Values estimated by a neural network for materials that may not exist (not first-principles results):

ML-DFT-r2SCAN gives Mn₃NbCo₆Ni₁₂Pd₂ [Pbam] a Drude plasma energy ħΩ_p of 3.66 eV.
ML-r2SCAN+rVV10 gives SbSn₂NiTe₄ [P2/m] a Drude plasma energy ħΩ_p of 3.52 eV.
ML-DFT-r2SCAN gives EuMgGa₃NiPd₃ [Immm] a Drude plasma energy ħΩ_p of 3.89 eV.
ML-DFT-r2SCAN gives Ti₃B₈Ir₁₂Ru [Ama2] a Drude plasma energy ħΩ_p of 2.94 eV.